# Machine-learning estimates for materials that may not exist

- SrGeTeO₆(0001) with a Ta(110) overlayer: ML-r2SCAN+rVV10 with HSE06 band edges (remark: this method failed a lab check) Schottky barrier Φn 1.2 eV